Machine-learning estimates, not calculations

Formula, Space group, Case, Method, Remark, Result
3C-SiC, F-43m, Cl on C's site next to S on C's site, surrogate HSE06, -, "complex binding energy, Cl_C(+2) + S_C(+2) → Cl_C–S_C(+4) -1.71 eV"
monoclinic HfO2, P21/c, complex of substitutional Sr on the Hf site and the Na-on-Hf substitution at nearest-neighbour separation, ML-estimated HSE06, shallow levels aren't counted, transition level below conduction band (0/-1) 4.81 eV
β-Ga2O3, C2/m, S_O substitution paired with tellurium replacing an oxygen atom, ML-HSE06, -, pair binding energy for a Fermi level at the conduction band's bottom 0.2 eV
ZrO2, P42/nmc, "vacancy-mediated Ga_Zr (V_Zr partner) in charge state -5, tetragonal", ML-HSE06, -, kinetic barrier to long-range diffusion 2.64 eV
HfZrO4, Pc, "Cu on Zr's site next to Ti on Zr's site, an ordered alloy", estimated HSE06, -, fixed-charge binding energy for Cu_Zr(-3) + Ti_Zr(-1) → Cu_Zr–Ti_Zr(-4) -0.18 eV
α-Al2O3, R-3c, missing Al atom beside Li replacing an Al atom, ML-predicted HSE06, -, neutral-state association energy 1.45 eV
α-quartz SiO2, -, aluminum atom occupying a silicon site paired with interstitial lithium, ML-estimated HSE06, -, equilibrium binding energy at the valence band's top 0.09 eV
wurtzite GaN, -, nearest-neighbor pair of interstitial K and a Cl atom at an interstitial site, ML-estimated HSE06, -, binding energy (positive if they attract) (Cl_i(0) + K_i(+1) → Cl_i–K_i(+1)) 0.35 eV